Estimates, from a fitted model

# ML-estimated Debye θ [kelvin]; ML-estimated enthalpy of formation [eV/atom]; ML-estimated maximum zone-centre phonon frequency [cm⁻¹]; ML-estimated bulk modulus [GPa]
MgLaBaO$_4$ is 400 -3.24 623 110
Pt$_3$Os$_5$ is 390 0.06 201 350
Mg$_2$CaSr$_2$P$_2$O$_2$ is 410 -2.06 482 69
Co$_5$NiZr$_2$ is 370 -0.35 288 170
CrLiClO$_3$ is 290 -1.77 935 24
Nb$_4$PC$_3$ is 630 -0.80 677 250
Ir$_{0.9}$Sb$_{0.1512}$Te$_{0.6888}$Se is 220 -0.35 245 100
CoGeSb (F$\bar{4}$3m) is 360 -0.17 271 110
Zr2CdNi2Bi is 290 -0.51 243 120
WLa2 is 150 0.14 166 48
N$_{0.75}$C$_{0.25}$ is 290 0.59 2580 12
Co$_6$Li (P6/mmm) is 430 -0.02 367 140
Ta$_4$Ge$_3$Se$_{16}$ is 200 -0.61 299 34
AlSiMo is 590 -0.44 449 180
Pd$_2$ZrTe$_2$ is 180 -0.82 218 67
Bi$_2$Be$_3$Si$_6$S$_{18}$ is 280 -0.78 731 36
K$_{0.85}$Na$_{0.15}$ (Im$\bar{3}$m) is 97 0.00 148 3.7
In$_2$Ho$_6$Te$_3$Se$_9$ is 200 -1.60 215 51
LaPd$_2$Ge$_{0.97}$Si$_{0.03}$ is 210 -0.90 213 100
Sr5Pd2S is 180 -0.89 196 34
NbSb$_{0.095}$P$_{0.855}$ is 510 -0.96 409 190
Hf$_{0.6}$Ti$_{4.44}$Al$_{0.28}$Si$_{2.68}$ is 520 -0.75 451 140
Ni$_{0.3}$Co$_{0.7}$ is 460 -0.03 281 190
Fe$_2$MgAs$_2$ is 280 -0.36 301 72
GeCl$_2$ is 180 -0.91 310 19
Fe$_4$Ge$_5$ is 400 -0.10 306 140
YC$_2$Ir$_3$ is 330 -0.34 804 240
Sn$_2$AlSe$_5$ is 190 -0.61 346 28
IrTiF is 330 -1.74 382 190
CaSr$_{0.7}$Cu$_{0.3}$Bi is 210 -0.89 198 38
LaNi2P0.88Ge1.12 is 360 -0.86 309 120
Os$_2$Ho is 270 -0.31 260 220